Zn(NH3)CO3 (Pna21) by ML-r2SCAN shifted to the HSE06 gap => birefringence (λ = 589 nm) 0.053
CaLaCo4P4 (P4/mmm, no. 123) by ML-DFT-r2SCAN => volume 15.1 A^3/atom
ScMn2Ge2 (Cmcm) by ML-DFT-r2SCAN => minimum plasma frequency 1.92 eV
Al0.125Ga0.875As/GaAs on In0.125Al0.875As(001) by ML-HSE06+SOC => predicted bandgap of the second layer 1.14 eV
NpAl3 (Pm-3m, no. 221) by ML-DFT-r2SCAN => maximum local spin magnetic moment μ_spin within a sphere 3.43 μ_B
K2HgCl4 (P21, no. 4) by ML-r2SCAN+SOC => conduction-electron spin splitting 0.0 meV
TiNb3O6 (10-11) [R-3]/Nb2Se9 (010) [P-1] junction by ML-r2SCAN+rVV10 with HSE06 band edges => conduction band offset ΔE_c (positive if lower in the substrate) -0.11 eV
Cs3AcSb2O6 (P-3m1, no. 164) by ML-r2SCAN+SOC => conduction-electron spin splitting 0.0 meV